Machine-learning estimates, not calculations

{"formula": "MgPd(100)/tetragonal HfO2(001) stack", "xc": "surrogate r2SCAN+rVV10", "remark": "this method failed a lab check: work of separation", "work of interfacial separation [J/m2]": 1.42}
{"formula": "MnGa(001)/VIr3(111) stack", "xc": "surrogate r2SCAN+rVV10", "work of interfacial separation [J/m2]": 4.85}
{"formula": "P4/mbm Mo3B2(100) on P-31c Ti3O(0001)", "xc": "surrogate r2SCAN+rVV10", "work of interfacial separation [J/m2]": 5.14}
{"formula": "hexagonal Si3N4(10-10)/PbS(111) stack", "xc": "surrogate r2SCAN+rVV10", "work of interfacial separation [J/m2]": 2.18}
{"formula": "Pmmn Cu3Al(021) on P4/mmm TiAl(110)", "xc": "surrogate r2SCAN+rVV10", "work of interfacial separation [J/m2]": 3.24}
{"formula": "PtSi(101)/KBr(110) stack", "xc": "surrogate r2SCAN+rVV10", "remark": "this method failed a lab check: work of separation", "work of interfacial separation [J/m2]": 0.47}
{"formula": "ScPt(110)/MgAs4(100) stack", "xc": "surrogate r2SCAN+rVV10", "remark": "this method failed a lab check: work of separation", "work of interfacial separation [J/m2]": 1.51}
{"formula": "Rh2O3(100)/CdSnP2(100) stack", "xc": "surrogate r2SCAN+rVV10", "work of interfacial separation [J/m2]": 1.39}
{"formula": "BaZrO3(100)/GaP(110) stack", "xc": "surrogate r2SCAN+rVV10", "work of interfacial separation [J/m2]": 0.72}
{"formula": "TiSi2(010) [Cmcm]/K2S3(010) stack", "xc": "surrogate r2SCAN+rVV10", "remark": "this method failed a lab check: work of separation", "work of interfacial separation [J/m2]": 2.14}
{"formula": "HfH2(101)/V2AlC(10-10) stack", "xc": "surrogate r2SCAN+rVV10", "work of interfacial separation [J/m2]": 2.05}
{"formula": "CoAl(110)–MoSi2(101) interface", "xc": "surrogate r2SCAN+rVV10", "remark": "this method has passed no lab check, and failed one on pairs that react", "work of separation (WoS) [J/m2]": 4.18}
{"formula": "Cr3C(010)/TaN(10-10) [P-62m] stack", "xc": "surrogate r2SCAN+rVV10", "work of interfacial separation [J/m2]": 5.19}
{"formula": "SrPd5(0001)/Li2CN2(101) stack", "xc": "surrogate r2SCAN+rVV10", "remark": "this method failed a lab check: work of separation", "work of interfacial separation [J/m2]": 0.88}
{"formula": "P-31m BaSb2O6(11-20) on Immm K2PtS2(011)", "xc": "surrogate r2SCAN+rVV10", "work of interfacial separation [J/m2]": 0.66}
{"formula": "NbB2(10-11)/tetragonal PbTiO3(100) stack", "xc": "surrogate r2SCAN+rVV10", "remark": "this method failed a lab check: work of separation", "work of interfacial separation [J/m2]": 1.59}
{"formula": "Ir3Si4(100)/PrHg(110) stack", "xc": "surrogate r2SCAN+rVV10", "work of interfacial separation [J/m2]": 2.56}
{"formula": "orthorhombic BaTiO3(010)/BeS(110) stack", "xc": "surrogate r2SCAN+rVV10", "work of interfacial separation [J/m2]": 1.25}
{"formula": "Pmmn CuTe(001) on P63/mmc Ti(10-11)", "xc": "surrogate r2SCAN+rVV10", "work of interfacial separation [J/m2]": 2.22}
{"formula": "SiC(110) [F-43m]/InGaZnO4(11-20) stack", "xc": "surrogate r2SCAN+rVV10", "work of interfacial separation [J/m2]": 3.49}
{"formula": "P63/mmc Sr(10-10) on Pnma Ni2Si(101)", "xc": "surrogate r2SCAN+rVV10", "work of interfacial separation [J/m2]": 2.25}
{"formula": "PdGa(100)/Cs2P3(001) stack", "xc": "surrogate r2SCAN+rVV10", "remark": "this method failed a lab check: work of separation", "work of interfacial separation [J/m2]": 0.39}
{"formula": "Fm-3m ErAs(100) on Pnnm RuAs2(010)", "xc": "surrogate r2SCAN+rVV10", "remark": "this method failed a lab check: work of separation", "work of interfacial separation [J/m2]": 1.11}
{"formula": "PtAl(110)/PtCoO2(0001) stack", "xc": "surrogate r2SCAN+rVV10", "work of interfacial separation [J/m2]": 4.94}
{"formula": "TiGe2(010)/Cu6Sn5(110) stack", "xc": "surrogate r2SCAN+rVV10", "work of interfacial separation [J/m2]": 1.83}
{"formula": "TiSi2(010) [Cmcm]/ZnSe(100) stack", "xc": "surrogate r2SCAN+rVV10", "remark": "this method failed a lab check: work of separation", "work of interfacial separation [J/m2]": 1.42}
{"formula": "P63/mmc Tc(0001) on R-3c Al2O3(0001)", "xc": "surrogate r2SCAN+rVV10", "remark": "this method failed a lab check: work of separation", "work of interfacial separation [J/m2]": 2.31}
{"formula": "TiC(100)/ZnGa2Se4(001) stack", "xc": "surrogate r2SCAN+rVV10", "remark": "this method failed a lab check: work of separation", "work of interfacial separation [J/m2]": 0.92}
{"formula": "Co2AlSi2(0001)/Ag3AsS4(010) stack", "xc": "surrogate r2SCAN+rVV10", "remark": "this method failed a lab check: work of separation", "work of interfacial separation [J/m2]": 1.61}
{"formula": "Ba2ZnBi2(010)/CaWO4(001) stack", "xc": "surrogate r2SCAN+rVV10", "work of interfacial separation [J/m2]": 0.67}
{"formula": "Ru2Si(100)/KZnF3(110) stack", "xc": "surrogate r2SCAN+rVV10", "remark": "this method failed a lab check: work of separation", "work of interfacial separation [J/m2]": 0.92}
{"formula": "Ni3N(11-21)/hexagonal Co(0001) stack", "xc": "surrogate r2SCAN+rVV10", "work of interfacial separation [J/m2]": 3.95}